Machine-learning estimates, not calculations

4H-SiC, P at a site normally held by Si adjacent to substitutional Al on the C site / ML-predicted HSE06 (remark: shallow levels aren't counted) / ε(+1/0) − E_V 0.9 eV
α-Al2O3 (space group R-3c), substitutional In on the Al site paired with interstitial F at nearest-neighbour distance / surrogate HSE06 (remark: shallow levels aren't counted) / position of the +1/0 level above the VBM 0.74 eV
wurtzite ZnO, nearest-neighbor pair of Ta substituting for Zn and substitutional C on the Zn sublattice / ML-HSE06 (remark: shallow levels aren't counted) / +5/+3 thermodynamic level (from VBM) 1.15 eV
c-Si, Sn on the Si sublattice next to Au on the Si sublattice / ML-estimated HSE06 (remark: shallow levels aren't counted) / transition level above valence band (+1/0) 0.26 eV